Machine-learning estimates, not calculations

crystal	method	remark	work of separation [J/m2]
MgIn2S4(100) on a ZnAl2Se4(100) substrate	ML-predicted r2SCAN+rVV10	-	0.2
Cmcm TaB(010) on Fm-3m NdSe(100)	ML-predicted r2SCAN+rVV10	-	2.4
Pm-3m LuPd(100) on Pm-3n Nb3Au(100)	ML-predicted r2SCAN+rVV10	-	3.5
Ti5Al2C3(0001) on a hexagonal CdS(0001)A substrate	ML-predicted r2SCAN+rVV10	this method failed a lab check: work of separation	3.4
R3m NiS(02-21) on Pmc21 AlInN2(100) [wurtzite (11-20)]	ML-predicted r2SCAN+rVV10	this method failed a lab check: work of separation	1.3
ErMg(110) on a KO(111) substrate	ML-predicted r2SCAN+rVV10	this method failed a lab check: work of separation	0.6
CdF2(110) with a Sb(0001) overlayer	ML-predicted r2SCAN+rVV10	this method failed a lab check: a work of adhesion's change between two substrates	0.5
LiGa(110) on a ZrCoBi(110) substrate	ML-predicted r2SCAN+rVV10	this method failed a lab check: work of separation	2.4
corundum-type In2O3(11−20) with a Ni(111) overlayer	ML-predicted r2SCAN+rVV10	this method failed a lab check: a work of adhesion's change between two substrates	1.8
P42/n Nb3Si(100) on Fm-3m Pb(100)	ML-predicted r2SCAN+rVV10	-	2.1
MgCu2(111) on a RbSmSe2(0001) substrate	ML-predicted r2SCAN+rVV10	this method failed a lab check: work of separation	0.4
Co2MnSi(111) on a CaMg2Sb2(0001) substrate	ML-predicted r2SCAN+rVV10	this method failed a lab check: work of separation	2.2
Ni2In3(0001) on a CdF2(111) substrate	ML-predicted r2SCAN+rVV10	this method failed a lab check: work of separation	0.8
I4/m Ti5Se4(100) on Pnma Rb2ZnCl4(001)	ML-predicted r2SCAN+rVV10	this method failed a lab check: work of separation	0.5
NbAs2(20-1) on an Al(100) substrate	ML-predicted r2SCAN+rVV10	-	1.9
Y2C(10-14) on a FeRh(100) substrate	ML-predicted r2SCAN+rVV10	-	2.8